Neural-network predictions (not simulated directly).

When largely disordered RuTl on amorphous ZrO2 with 7 O/nm² between them is calculated with ML-r²SCAN (remark: a learned potential made the glass), the unrelaxed interfacial separation energy per unit area is 2.1 J m-2.
We ran ML-r²SCAN on crystalline IrNi on amorphous ZrO2 with 2 O/nm² between them (remark: a learned potential made the glass) and found that its unrelaxed interfacial separation energy per unit area is 2.0 J m-2.